## GaAlO₃ (No. 33), S_O defect
ML-r²SCAN with HSE06 band edges results
remark: further charges may be stable
transition level ε(+/0) measured from the VBM: 1.76 eV

## Cu2UMoSe8 (P1), neutral Se vacancy, Se-rich
ML-r2SCAN meta-GGA results
formation enthalpy: 0.98 eV

## PO(021) surface (No. 59), from the bulk band edges
ML-r²SCAN+U results
VBM depth below vacuum: 5.71 eV

## Y₅Bi₄Te (No. 122)
ML-r2SCAN meta-GGA results
bulk resistivity at room temperature: 39.5 μΩ-cm

## CuZn(110) on ZrO2(001) (tetragonal zirconia structure)
ML-r²SCAN+rVV10 with HSE06 band edges results
electron Schottky barrier: 1.11 eV

## In₁₆H₁₈BrN (No. 5)
ML-r²SCAN+rVV10 results
effective mass of holes: 1.18 m₀

## 1L MoTe₂ contacted by Zn(0001)
ML-r²SCAN+rVV10 with HSE06 band edges results
remark: this method failed a lab check
electron Schottky barrier: 0.49 eV

## P63/mmc BN(0001) on I-42d CuAlSe2(101)
ML-r²SCAN+rVV10 results
remark: this method failed a lab check
interface separation energy: 0.23 J/m^2

## film of P4₂/mnm GeO₂(100) on Immm Li₂PdO₂(001), coincidence cell 2
ML-r²SCAN+rVV10 with HSE06 band edges results
valence band offset of GeO₂ with respect to Li₂PdO₂: -2.79 eV

## 1L HfS₂ contacted by Mg(10-10)
ML-r²SCAN+rVV10 results
unrelaxed work of separation W_sep: 0.83 J/m^2

## NiTeS₄(001) surface (No. 14)
ML-r²SCAN+U results
VBM depth below vacuum: 5.27 eV

## ScInP₂O₈ (No. 147)
ML-GW (G0W0 from r²SCAN) results
predicted E_gap: 7.22 eV